Estimates, from a fitted model

Table. ML-estimated thermal conductivity λ [W/(m K)].
Y<sub>2</sub>SeO<sub>2</sub>: 8.2
CsAgTe (space group Pnma): 0.53
K2Cr5InS10: 2.14
LiSc<sub>0.8</sub>Lu<sub>0.2</sub>F<sub>4</sub>: 4.12
Er<sub>3</sub>Zn<sub>0.075</sub>Mg<sub>0.425</sub>SiS<sub>7</sub>: 1.11
Cu<sub>0.05</sub>Ti<sub>0.7</sub>V<sub>0.3</sub>S<sub>2</sub>: 2.59
Ba<sub>2</sub>Ge<sub>3</sub>PbS<sub>9</sub>: 0.70
Zn<sub>0.95</sub>Co<sub>0.05</sub>S (space group F-43m): 8.0
LiSeBiBr<sub>2</sub>: 0.61
Lu<sub>2</sub>Mo<sub>4</sub>Se<sub>15</sub>: 1.27
SrCoSnP<sub>3</sub>O<sub>12</sub> (space group R-3): 2.15
Zr<sub>0.3</sub>Hf<sub>0.7</sub>As<sub>2</sub>: 3.87
Mg<sub>5</sub>In<sub>2</sub>Sb<sub>6</sub>: 2.18
TbIrP: 7.3
Tl<sub>2</sub>Se<sub>3</sub>: 0.54
Cd<sub>0.94</sub>Zn<sub>0.06</sub>Te: 3.08
MnTeSe<sub>3</sub>: 1.20
Ca<sub>2.94</sub>B<sub>0.06</sub>Al<sub>2</sub>Si<sub>3</sub>S<sub>12</sub>H<sub>0.28</sub> (space group Ia-3d): 1.76
Cu1.92O0.99N0.0891P0.0009: 3.33
ZnSb<sub>2</sub>S<sub>4</sub>: 1.17
Cd2SiS4: 1.60
Fe3P0.99Si0.01: 6.6
Nb<sub>2</sub>Pt<sub>2</sub>O<sub>7</sub>: 6.7
Re3S4Cl: 2.32
Fe<sub>1.023</sub>Sb<sub>0.99</sub>As<sub>0.01</sub> (space group P6<sub>3</sub>/mmc): 5.6
VOsSb: 10.7
Ge<sub>0.95</sub>As<sub>0.05</sub>: 9.0
NiO<sub>13</sub>Y<sub>8</sub>: 3.72
Rb<sub>3</sub>PtBr<sub>5</sub>: 0.60
LuCoSe2: 1.99
BiSbSe<sub>2</sub>O: 0.98
HfReSb: 11.4